Neural-network predictions for materials that may not exist (not first-principles results):

TaN (110)/single-layer PtS₂ junction by ML-r²SCAN+rVV10 => unrelaxed work of separation 4.00 J/m²
RbCeHgO3 (space group P-62m) by ML-HSE06 => estimated band gap 1.71 eV